Estimated by a model fitted to DFT

## C-type Y2O3, complex of an As_O substitution and a H atom at an interstitial site
ML-predicted HSE06 results
fixed-charge binding energy for As_O(-1) + H_i(+1) → As_O–H_i(0): 1.3 eV

## garnet Y3Al5O12, Fe atom at an interstitial site in charge state +1
ML-estimated r2SCAN results
migration enthalpy: 0.55 eV

## 2H-tungsten(IV) selenide in P6<sub>3</sub>/mmc, vanadium at an interstitial site neighboring a titanium-for-tungsten substitution
ML-predicted HSE06 results
binding energy (positive if they attract) (Fermi level at the valence band's top): 1.13 eV

## BN, Cr interstitial with charge 0, hexagonal
ML-r2SCAN results
rate-limiting migration barrier: 0.28 eV

## zinc-blende SiGe, Ga_Si-Sc_Si pair, an ordered alloy
surrogate HSE06 results
binding energy (positive if they attract) (Ga_Si(-1) + Sc_Si(-1) → Ga_Si–Sc_Si(-2)): -0.31 eV

## BeO, C on interstitial sites [0], wurtzite
estimated r2SCAN results
hopping barrier for long-range diffusion: 1.89 eV

## zinc-blende AlAs in F-43m, Fe at an interstitial site and the F_i defect on neighbouring sites
ML-HSE06 results
binding energy in the neutral charge state: 1.52 eV

## zinc-blende GaSb, Y at a Ga site beside Se replacing a Sb atom
surrogate HSE06 results
remark: shallow levels aren't counted
transition level above valence band (+1/-1): 0.75 eV

## wurtzite GaN, Hf at a site normally held by Ga as a nearest neighbour of Cd substituting for Ga
estimated HSE06 results
remark: shallow levels aren't counted
CBM-referenced depth of ε(+1/0): 3.13 eV

## beta-Si3N4 in P63/m, P_N-Re_Si pair
ML-predicted HSE06 results
remark: shallow levels aren't counted
thermodynamic +2/+1 level above the valence band: 1.08 eV

## monoclinic HfO2 in P21/c, first-neighbour pair formed by one Si atom in place of a host O atom and one K atom in an interstitial position
ML-HSE06 results
remark: shallow levels aren't counted
+3/+1 ionization level above the VBM: 2.66 eV

## β-Ga2O3, Zn on Ga's site next to interstitial O
ML-predicted HSE06 results
remark: shallow levels aren't counted
ε(0/-1) referenced to the valence band edge: 2.09 eV

## wurtzite AlN, Mn on Al's site next to Sc on Al's site
ML-HSE06 results
binding energy of the complex formed via Mn_Al(+1) + Sc_Al(0) → Mn_Al–Sc_Al(+1): 0.1 eV

## molybdenite (MoS2) in P63/mmc, N_i defect and one Sr atom in place of a host Mo atom on neighbouring sites
ML-predicted HSE06 results
remark: shallow levels aren't counted
energy of the 0/-1 transition above the valence band top: 0.36 eV

## bixbyite In2O3 in Ia-3, nearest-neighbor pair of molybdenum at an indium site and silver in place of one indium atom
ML-estimated HSE06 results
binding energy (positive if they attract) (Ag_In(-1) + Mo_In(+3) → Ag_In–Mo_In(+2)): 1.56 eV

## zinc-blende ZnTe, Pt in interstitial configuration [+2]
ML-estimated r2SCAN results
migration barrier: 0.64 eV

## Cu2O in Pn-3m, first-neighbour pair formed by substitutional F on the O site and Ag substituting for Cu
estimated HSE06 results
remark: shallow levels aren't counted
position of the +1/0 level above the VBM: 0.8 eV

## anatase TiO2 in I41/amd, K at a site normally held by Ti with the Hf_Ti substitutional defect as its nearest neighbour
ML-predicted HSE06 results
binding energy for Hf_Ti(0) + K_Ti(0) → Hf_Ti–K_Ti(0): 0.01 eV

## m-ZrO2, gallium atom occupying a zirconium site next to an O_i interstitial
ML-predicted HSE06 results
binding energy (positive if they attract) (Ga_Zr(-1) + O_i(-2) → Ga_Zr–O_i(-3)): 0.01 eV

## HfSiO4 in I41/amd, Al_Si-F_i complex
estimated HSE06 results
remark: shallow levels aren't counted
E_C − ε(0/-1): 5.63 eV

## 3C-SiC, interstitial N atom paired with Te on the C sublattice at nearest-neighbour distance
surrogate HSE06 results
reaction energy gain for Te_C(+2) + N_i(+1) → Te_C–N_i(+3): -1.33 eV

## zinc-blende GaP, Nb on Ga's site next to interstitial P
estimated HSE06 results
pair binding energy at total charge -1: 1.07 eV

## rhombohedral LaAlO3 in R-3c, Sn on La's site next to Ti on Al's site
estimated HSE06 results
binding energy (positive if they attract) (between neutral defects): 0.81 eV

## zinc-blende GaAs in F-43m, titanium on the gallium site beside silicon on the arsenic site
surrogate HSE06 results
binding energy (positive if they attract) (Si_As(-1) + Ti_Ga(0) → Si_As–Ti_Ga(-1)): 0.02 eV

## Si in Fd-3m, Sn migration by the interstitial mechanism, diamond-cubic, charge -1
surrogate r2SCAN results
migration enthalpy: 0.84 eV

## CaF2 in Fm-3m, one S atom in place of a host F atom paired with substitutional W on the Ca site at nearest-neighbour distance
estimated HSE06 results
binding energy (positive if they attract) (S_F(-1) + W_Ca(-1) → S_F–W_Ca(-2)): 0.82 eV

## rock-salt MgO, complex of one Ni atom in place of a host Mg atom and a vacancy on the O sublattice at nearest-neighbour separation
ML-predicted HSE06 results
remark: shallow levels aren't counted
position of the +1/0 level above the VBM: 3.57 eV

## Al2O3, Li substituting Al and migrating via a Al vacancy carrying total charge -5, θ-phase
ML-predicted HSE06 results
long-range migration barrier: 2.15 eV

## zinc-blende ZnSe, mobile interstitial Pt [0]
ML-predicted r2SCAN results
diffusion barrier: 0.67 eV

## bixbyite Sc2O3, Na-on-Sc substitution immediately neighbouring Si occupying one Sc site
ML-predicted HSE06 results
binding energy associated with Na_Sc(0) + Si_Sc(+1) → Na_Sc–Si_Sc(+1): 0.88 eV

## orthorhombic Si2N2O, nearest-neighbour configuration of Zr occupying one Si site and the V_O defect
ML-predicted HSE06 results
remark: shallow levels aren't counted
transition level above valence band (0/-1): 4.82 eV

## fluorite-type NiSi2, Ga on Ni moving with a neighbouring V_Ni
ML-estimated r2SCAN results
rate-limiting migration barrier: 3.41 eV